Estimates from a network trained on simulations for known or invented materials (not first-principles results):

Compound	Functional	Remark	Result
amorphous S0.62As0.22Si0.16	an ML model of a learned potential	-	mass per unit volume 2.3 g cm⁻³
interface of InxGa1−xSb (x = 0.1875) with AlxGa1−xSb (x = 0.1875) grown on GaSb(001)	ML-HSE06 + SOC	this method failed a lab check	valence band offset Ev(first layer) − Ev(second layer) 0.2 eV